Estimates, from a fitted model

For each compound: ML-estimated enthalpy of formation from the elements [eV/atom]; ML-estimated bulk modulus [GPa]; ML-estimated average atomic volume [Å³]; ML-estimated coefficient of thermal conductivity [W/(cm K)]
SrCe0.9Y0.1O2.975 = -3.53 110 15.60 0.0313
Br₂N₄ = 0.42 7.0 24.7 0.0252
Na₈HfMo₆O₂₄ = -2.27 43 14.67 0.0177
NaGdCl₄ = -2.46 30 25.2 0.0133
Pt4CdFe = -0.26 200 15.26 0.204
Tm2Hf2O7 = -3.85 170 12.78 0.0181
LaO₂ = -3.27 150 14.99 0.060
ZnBr2O6 = -0.36 21 14.84 0.0167
In4O5 = -1.77 140 13.67 0.087
CI₃ = 0.33 9 36.1 0.0143
Na₀.₉₈Ag₀.₀₂Br = -1.83 20 26.8 0.0213
Eu13Ge4 [Pbam] = -0.52 24 34.3 0.0107
Ba₆Na₅In₅O₁₆ = -2.29 80 15.82 0.0190
Nb₅Sn₃ [P6₃/mcm] = -0.27 150 19.22 0.067
SnRh3 = -0.33 210 15.06 0.212
TlIF₆ = -1.57 14 17.55 0.0051
Gd₃Zn₄Sn₄ = -0.56 65 22.8 0.144
CePb3N5 = -0.07 90 16.60 0.0444
HfAl0.4Zn2.6 = -0.33 110 16.27 0.282
YbSn₂ = -0.61 53 26.5 0.194
Li₂SO₃ = -2.01 37 11.40 0.0247
PbBr₄ = -0.56 11 36.1 0.0055
Ge₆O₆ = -1.41 40 15.04 0.064
Pt₅B₃ = -0.20 250 12.15 0.281